Neural-network predictions for possibly hypothetical materials

When the (0001) facet of Pd₃Ca₂Ge [R-3m] is calculated with ML-r2SCAN meta-GGA, the work function Φ is 2.65 eV.

When Si₀.₇₁Al₀.₂₉O₁.₀₆₇N₀.₅₂₅ glass is calculated with ML-r2SCAN meta-GGA (remark: a learned potential made the glass), the formation energy E_f is -2.26 eV per atom.

We ran ML-r2SCAN meta-GGA on an isolated Mg solute atom in fcc aluminium and found that its solution energy relative to the elemental solute is 0.29 eV.

When the (110) facet of TlTi₃C [P2₁/c] is calculated with ML-r2SCAN meta-GGA, the r2SCAN Ead(H₂O) is -1.14 eV.

We ran ML-r2SCAN meta-GGA on Ru₆VSi₅ [Cmmm] and found that its enthalpy of formation is -0.63 eV per atom.

We ran ML-r2SCAN meta-GGA on Pt₉NbTi₂ [P4/mmm] and found that its predicted VBM–CBM gap is 0.00 eV.

We ran ML-r2SCAN+rVV10 with HSE06 band edges on 1L-ZrSe₂ contacted by Os(0001) (remark: this method failed a lab check) and found that its n-type Schottky barrier height is 0.39 eV.

We ran ML-r2SCAN meta-GGA on a neutral Ga vacancy in Ga2BrP [I-42d] (Ga-rich) and found that its ΔEf is 1.50 eV.

When amorphous SiMgYON (21.7 at.% Si, 16.1 at.% Mg, 5.6 at.% Y, 34 at.% O and 22.6 at.% N) is calculated with ML-r2SCAN+rVV10 (remark: a learned potential made the glass), the ΔEf is -2.34 eV per atom.

When the (11-23) facet of Zr₄Hf₂CaN₁₂ [R3m] is calculated with ML-r2SCAN meta-GGA, the surface energy per unit area is 1.15 J/m2.

We ran ML-r2SCAN meta-GGA on 74.5SiO₂·19.1SrO·6.4Y₂O₃ glass (remark: a learned potential made the glass) and found that its formation energy E_f is -3.11 eV per atom.

When C₁₄H₁₆CuO₆S₂ [Cmc2₁] is calculated with ML-r2SCAN+rVV10, the enthalpy of formation is -0.31 eV per atom.